Estimates, from a fitted model

# ML-estimated lattice constant [angstroms]; ML-estimated enthalpy of formation ΔH_f [eV per atom]; ML-estimated bulk modulus [GPa]
NaNdSO (P4/nmm): 3.988, -2.60, 63
Na6MoO6 (R-3m): 8.73, -1.94, 49.0
tetragonal Fe$_{0.67}$Mg$_{0.33}$Sb$_{2}$O$_{4}$ (#135): 8.95, -1.63, 53
cubic V$_{2}$HC$_{3}$ (#225): 4.328, -0.29, 236
tetragonal B$_{2}$AsPd$_{5}$ (#140): 7.30, -0.34, 174
cubic Ca$_{4}$Te$_{2}$O (#227): 6.59, -2.01, 53
N2CuZn (P63/mmc): 3.438, 0.21, 121
hexagonal Zr$_{2}$Ru$_{0.9}$Bi$_{0.1}$C (#194): 4.135, -0.74, 173
Na2TiSnO4 (Fm-3m): 6.60, -2.34, 57
CsYS2 (R-3m): 4.074, -2.17, 46.0
tetragonal InAsSe$_{2}$O (#129): 4.348, -0.72, 35.4
tetragonal TeH$_{8}$C$_{4}$Cl$_{4}$ (#114): 10.99, -0.21, 9.2
tetragonal MnRb$_{2}$SiTe$_{4}$ (#121): 9.04, -0.73, 17.3
hexagonal Li$_{3}$ErSi$_{2}$O$_{7}$ (#176): 8.41, -3.10, 95
tetragonal Ce$_{2}$Ag$_{2}$In (#127): 7.77, -0.39, 57
rhombohedral Cs$_{4}$CuCl$_{6}$ (#167): 10.88, -1.87, 14.5
cubic GeSnF$_{6}$ (#225): 8.41, -2.48, 33.1
TaSnN (F-43m): 3.582, -0.57, 157
cubic Re$_{0.2}$Mo$_{0.8}$C (#225): 5.219, -0.17, 361
ZnAl4NiO8 (Fd-3m): 8.77, -2.95, 219
rhombohedral SrW$_{6}$S$_{8}$ (#148): 9.51, -0.84, 81
hexagonal Al$_{0.6}$Y$_{0.4}$N (#186): 4.374, -1.70, 153
cubic PSI (#198): 7.58, -0.19, 12.0
trigonal Mn$_{2}$BiH$_{8}$C$_{4}$I$_{2}$O$_{3}$ (#150): 9.01, -0.51, 15.4
Y2Rh17 (R-3m): 6.90, -0.20, 211
rhombohedral O$_{0.9}$N$_{0.1}$ (#148): 9.10, 0.12, 10.1
tetragonal SrLu$_{2}$Mn$_{2}$O$_{7}$ (#136): 5.993, -3.04, 157
Gd2Pd6B4Au (R-3m): 6.54, -0.59, 167
tetragonal LuSiBAu (#129): 4.084, -0.60, 138
CoRhMn0.75Dy0.25Sn (F-43m): 6.86, -0.41, 151
rhombohedral H5 Mn1 N3 Na5 O6 (R-3c, no. 167): 8.26, -1.14, 28.8
rhombohedral Ta$_{4}$BaO$_{11}$ (#146): 6.52, -3.20, 171